Estimates for ideal, clean interfaces

P63/mmc Ta2GaC(0001) on Fm-3m MgS(100)
functional: estimated r2SCAN+rVV10
remark: this method failed a lab check: work of separation
work of separation: 1.62 J/m²

film of ReO3-type UO3(110) on trigonal MgAl2C2(0001)
functional: estimated r2SCAN+rVV10
work of separation: 1.32 J/m²

film of trigonal Sm2O2S(01-11) on cubic LaN(100)
functional: estimated r2SCAN+rVV10
work of separation: 0.99 J/m²

P-3m1 SiTe2(01-11) on Cmce BaSiN2(010)
functional: estimated r2SCAN+rVV10
remark: this method failed a lab check: work of separation
work of separation: 0.52 J/m²

film of monoclinic TiO(001) on hexagonal Re(0001)
functional: estimated r2SCAN+rVV10
work of separation: 3.09 J/m²

film of monoclinic NbSb2(20-1) on pyrochlore Bi2Ru2O7(100)
functional: estimated r2SCAN+rVV10
work of separation: 1.32 J/m²

film of hexagonal Ho(10-10) on hexagonal Nb4AlC3(0001)
functional: estimated r2SCAN+rVV10
work of separation: 3.53 J/m²

Au(111) on B-ended ZrB2(0001) (aluminium diboride structure)
functional: estimated r2SCAN+rVV10
remark: this method has passed no lab check, and failed one on pairs that react
work of separation: 2.75 J/m²

P63/mmc Tm(10-11) on P213 RhSi(100)
functional: estimated r2SCAN+rVV10
work of separation: 3.73 J/m²

film of tetragonal NiF2(100) on orthorhombic GeS(100)
functional: estimated r2SCAN+rVV10
work of separation: 0.34 J/m²

film of hexagonal Re(10-10) on α-Co2Si(101)
functional: estimated r2SCAN+rVV10
work of separation: 5.53 J/m²

film of B2 PrHg(111) on B2 NdCd(111)
functional: estimated r2SCAN+rVV10
work of separation: 2.55 J/m²

I4/mmm Pt2Si(100) on I4/m Nb5Se4(110)
functional: estimated r2SCAN+rVV10
work of separation: 1.54 J/m²

film of B2 PrCd(110) on cubic LaRh2(111)
functional: estimated r2SCAN+rVV10
work of separation: 2.44 J/m²

Ti2N(111) with a CuZn(110) overlayer
functional: estimated r2SCAN+rVV10
remark: this method has passed no lab check, and failed one on pairs that react
work of separation: 2.56 J/m²

PtSi(210) with a Cu(111) overlayer
functional: estimated r2SCAN+rVV10
remark: this method has passed no lab check, and failed one on pairs that react
work of separation: 2.7 J/m²